Machine-learning estimates, not calculations

wurtzite AlN in P63mc, #186, (La_Al + Sc_Al) complex by ML-predicted HSE -> E_bind for neutral defects (positive means attraction) 0 eV
wurtzite GaN, (Lu_Ga + Ga_i) complex by estimated HSE -> E_bind for Lu_Ga^0 + Ga_i^+ → (Lu_Ga–Ga_i)^+ (positive means attraction) 0.39 eV
4H-SiC in P63mc, #186, (Cl_C + Ga_C) complex by ML-predicted HSE -> E_bind for Cl_C^2+ + Ga_C^- → (Cl_C–Ga_C)^+ (positive means attraction) 1.09 eV
beta-Ga2O3, (C_O + Na_i) complex by estimated HSE -> E_bind for C_O^0 + Na_i^+ → (C_O–Na_i)^+ (positive means attraction) 0.05 eV
orthorhombic HfO2 in Pca21, #29, (Sn_Hf + Vac_Hf) complex by ML-HSE -> E_bind for Sn_Hf^2- + Vac_Hf^4- → (Sn_Hf–Vac_Hf)^6- (positive means attraction) -0.72 eV
zinc-blende GaP, (Be_Ga + C_P) complex by surrogate HSE -> E_bind for neutral defects (positive means attraction) -0.41 eV
bromellite (BeO), (Cl_i + H_i) complex by ML-estimated HSE -> E_bind for Cl_i^+ + H_i^- → (Cl_i–H_i)^0 (positive means attraction) 2.87 eV
diamond-cubic Ge, (Sn_Ge + C_i) complex by ML-HSE -> E_bind for Sn_Ge^0 + C_i^+ → (Sn_Ge–C_i)^+ (positive means attraction) 0.22 eV
α-Al2O3, (Ti_Al + Cu_i) complex by surrogate HSE -> E_bind for Ti_Al^- + Cu_i^- → (Ti_Al–Cu_i)^2- (positive means attraction) 0.59 eV
tetragonal SrTiO3, (Ba_Sr + Li_Ti) complex by surrogate HSE -> E_bind for neutral defects (positive means attraction) 0.14 eV
molybdenite (MoS2) in P63/mmc, #194, (Al_Mo + Li_Mo) complex by ML-HSE -> E_bind for Al_Mo^- + Li_Mo^0 → (Al_Mo–Li_Mo)^- (positive means attraction) 0.94 eV
monoclinic InGaZnO4 in P2/m, #10, (Re_Zn + Vac_In) complex, ordered arrangement of the alloy atoms by ML-predicted HSE -> E_bind for Re_Zn^3+ + Vac_In^- → (Re_Zn–Vac_In)^2+ (positive means attraction) 2.7 eV